ML-r²SCAN+SOC gives Ca4Mg4Sb2Br5F5 (P-1) a r²SCAN energy gap with spin-orbit interaction of 1.91 eV.